Ta3Sb–Al2O3 interface by ML-r2SCAN (remark: a learned potential made the glass) -> unrelaxed work of adhesion 0.7 J/m^2
Y3Ru on amorphous ZrO2 by ML-r2SCAN (remark: a learned potential made the glass) -> unrelaxed work of adhesion 4.1 J/m^2
CrTi–SiO2 interface by ML-r2SCAN (remark: a learned potential made the glass) -> unrelaxed work of adhesion 2.9 J/m^2
crystalline MoV–HfSiO4 interface by ML-r2SCAN (remark: a learned potential made the glass) -> unrelaxed work of adhesion 2.1 J/m^2
AuRu on amorphous HfO2 with 4.5 O/nm² between them by ML-r2SCAN (remark: a learned potential made the glass) -> unrelaxed work of adhesion 2.3 J/m^2
largely disordered Tl3Ni on amorphous HfO2 by ML-r2SCAN (remark: a learned potential made the glass) -> unrelaxed work of adhesion 0.4 J/m^2
CaY–HfO2 interface by ML-r2SCAN (remark: a learned potential made the glass) -> unrelaxed work of adhesion 3.3 J/m^2
Ni3La on amorphous HfSiO4 by ML-r2SCAN (remark: a learned potential made the glass) -> unrelaxed work of adhesion 1.7 J/m^2
crystalline HfW on amorphous ZrO2 with 7 O/nm² between them by ML-r2SCAN (remark: a learned potential made the glass) -> unrelaxed work of adhesion 3.7 J/m^2
largely disordered ReTl–ZrO2 interface by ML-r2SCAN (remark: a learned potential made the glass) -> unrelaxed work of adhesion 0.6 J/m^2
CuSr–ZrO2 interface by ML-r2SCAN (remark: a learned potential made the glass) -> unrelaxed work of adhesion 2.6 J/m^2
Ir–HfSiO4 interface, with 2 interfacial O atoms per nm² by ML-r2SCAN (remark: a learned potential made the glass) -> unrelaxed work of adhesion 1.0 J/m^2